Surrogate-model predictions

- Nb (111) (Im-3m)/Ca4As2O (101) (I4/mmm) stack: ML-predicted r2SCAN+rVV10 (remark: this method failed a lab check: work of separation) work of separation per unit area 1.89 J m-2
- FeP2 (101) (Pnnm)/SrN2O6 (100) (Pa-3) stack: ML-predicted r2SCAN+rVV10 work of separation per unit area 0.47 J m-2
- PdCu3 (111) (Pm-3m)/Al (111) (Fm-3m) stack: ML-predicted r2SCAN+rVV10 work of separation per unit area 3.28 J m-2
- I4/mmm Ba2ZnN2(001) on P21/c NdS2(010): ML-predicted r2SCAN+rVV10 work of separation per unit area 1.11 J m-2
- LaRh (001) (Cmcm)/Ag3Sn (001) (Pmmn) stack: ML-predicted r2SCAN+rVV10 work of separation per unit area 1.94 J m-2
- TiN (100) (Fm-3m)/Zr3Al3C5 (0001) (P63/mmc) stack: ML-predicted r2SCAN+rVV10 work of separation per unit area 1.83 J m-2
- Fd-3m LiGa(100) on Pm-3m MgPd(110): ML-predicted r2SCAN+rVV10 work of separation per unit area 1.86 J m-2
- Pt3Si (11-1) (C2/m)/BaO (100) (Fm-3m) stack: ML-predicted r2SCAN+rVV10 (remark: this method failed a lab check: work of separation) work of separation per unit area 1.08 J m-2
- P6/mmm La10Si8O3(10-10) on C2/m NbTe2(10-1): ML-predicted r2SCAN+rVV10 work of separation per unit area 1.11 J m-2
- CoAl(110) on Zr-ended CaZrO3(010) (orthorhombic perovskite structure): ML-predicted r2SCAN+rVV10 (remark: this method failed a lab check: a work of adhesion's change between two substrates) interface separation energy 1.44 J m-2
- TaSb2 (10-1) (C2/m)/TiGe2 (111) (Fddd) stack: ML-predicted r2SCAN+rVV10 work of separation per unit area 1.36 J m-2
- Mo3Ge (100) (Pm-3n)/TaGe2 (10-11) (P6222) stack: ML-predicted r2SCAN+rVV10 work of separation per unit area 3.77 J m-2
- TaB2 (0001) (P6/mmm)/CaMg2N2 (0001) (P-3m1) stack: ML-predicted r2SCAN+rVV10 (remark: this method failed a lab check: work of separation) work of separation per unit area 1.89 J m-2
- YH2 (110) (Fm-3m)/Ni3P (110) (I-4) stack: ML-predicted r2SCAN+rVV10 work of separation per unit area 2.11 J m-2
- In (001) (I4/mmm)/CuInSe2 (110) (I-42d) stack: ML-predicted r2SCAN+rVV10 (remark: this method failed a lab check: work of separation) work of separation per unit area 0.62 J m-2
- P63/mmc Zr2InN(0001) on Pm-3m CoGa(110): ML-predicted r2SCAN+rVV10 work of separation per unit area 4.17 J m-2